# A fitted model's guesses for known or invented materials

CuMo₉Ta₆Ti₃Zn in P4/mmm, No. 123 was studied in ML-r2SCAN meta-GGA, where its universal anisotropy index A^U equals 0.6.

CaMg₂Bi₂(0001) deposited on Sr₄P₂O(001) was studied in ML-r²SCAN+rVV10, where its interfacial dipole shift equals 1.1 eV.